zinc oxide (11-20)/lead metaantimonate (10-12) heterojunction
functional: ML-r2SCAN+rVV10 with HSE06 band edges
valence-band offset (ZnO minus PbSb2O6): 0.04 eV